# Machine-learning estimates for known or invented materials (not calculations)

When Na2MnZr2S6 [C2/m] is calculated with ML-r²SCAN+rVV10, the effective hole mass is 6 m0. We ran an ML model of the study of a defect (r²SCAN, against HSE06's band edges) on aluminum-site palladium in GaAl7N8 [Cm] (remark: further charges may be stable) and found that its defect formation energy (DFE) with EF at the center of the band gap, under defect-favoring growth conditions is 6.1 eV. When the (010) surface of La4CBiSb [Cmcm] is calculated with ML-r²SCAN+rVV10, the E_vac − EF is 3.0 eV. When Bi2InO2SeSCl [I4mm] is calculated with ML-r²SCAN+rVV10, the electron effective mass m* is 0.23 m0. We ran ML-r²SCAN on AlAs(110) contacted by ZrGe2 and found that its interfacial energy γ is 0.8 J/m². When an In6O(0001) slab [R-3] is calculated with ML-r²SCAN+rVV10, the E_surf is 0.5 J/m². When a WNi7(111) slab [Fm-3m] is calculated with ML-RPBE, the adsorption energy of CO calculated with the RPBE functional is -1.6 eV. When tetragonal Pt3Ge(112) on a tetragonal CdZnTe2(100) [zincblende (110)] substrate is calculated with ML-r²SCAN+rVV10 with HSE06 band edges (remark: this method failed a lab check), the φBn is 0.9 eV.